Estimates for ideal, clean interfaces

## Ba₂SnO₄ (001) (I4/mmm)/Cu₂CdGeSe₄ (001) (I4̄2m) junction
ML-r2SCAN+rVV10 results
work of separation W_sep: 0.7 J/m²

## Pnma Ni3B(010) on P-31c Ti3O(0001)
ML-r2SCAN+rVV10 results
work of separation W_sep: 5.76 J/m²

## W (100) (Im3̄m)/Ni₂B (211) (I4/mcm) junction
ML-r2SCAN+rVV10 results
work of separation W_sep: 5.7 J/m²

## P41212 TeO2(101) on P42/mnm ZnSb2O6(100)
ML-r2SCAN+rVV10 results
work of separation W_sep: 0.93 J/m²

## Ag (100) (Fm3̄m)/BiVO₄ (110) (C2/c) junction
ML-r2SCAN+rVV10 results
remark: this method failed a lab check: work of separation
work of separation W_sep: 0.74 J/m²

## YPd₃ (110) (Pm3̄m)/NbIr₃ (100) (Pm3̄m) junction
ML-r2SCAN+rVV10 results
work of separation W_sep: 4.26 J/m²

## Zr₅Si₃ (0001) (P6₃/mcm)/Co₂FeAl (111) (Fm3̄m) junction
ML-r2SCAN+rVV10 results
work of separation W_sep: 4.15 J/m²

## Fm-3m Ag(100) on P-3m1 Ti2O(10-10)
ML-r2SCAN+rVV10 results
work of separation W_sep: 3.12 J/m²

## MoTe₂ (0001) (P6₃/mmc)/CsH (100) (Fm3̄m) junction
ML-r2SCAN+rVV10 results
work of separation W_sep: 0.3 J/m²

## BaNbO₃ (110) (Pm3̄m)/NaH (100) (Fm3̄m) junction
ML-r2SCAN+rVV10 results
remark: this method failed a lab check: work of separation
work of separation W_sep: 1.18 J/m²

## CdTe (110) (F4̄3m)/CoF₂ (100) (P4₂/mnm) junction
ML-r2SCAN+rVV10 results
work of separation W_sep: 0.47 J/m²

## SiO₂ (101̄0) (P3₂21)/Lu₂Sn₂O₇ (110) (Fd3̄m) junction
ML-r2SCAN+rVV10 results
work of separation W_sep: 2.12 J/m²

## Cu₃Au (110) (Pm3̄m)/HfSi (110) (Pnma) junction
ML-r2SCAN+rVV10 results
work of separation W_sep: 3.16 J/m²

## NbN (101̄2) (P6̄m2)/MgSiAs₂ (101) (I4̄2d) junction
ML-r2SCAN+rVV10 results
remark: this method failed a lab check: work of separation
work of separation W_sep: 2.74 J/m²

## Ta₂Si (211) (I4/mcm)/Te (101̄0) (P3₁21) junction
ML-r2SCAN+rVV10 results
remark: this method failed a lab check: work of separation
work of separation W_sep: 2.17 J/m²

## ThRh₃ (100) (Pm3̄m)/Sr₂NI (0001) (R3̄m) junction
ML-r2SCAN+rVV10 results
remark: this method failed a lab check: work of separation
work of separation W_sep: 1.17 J/m²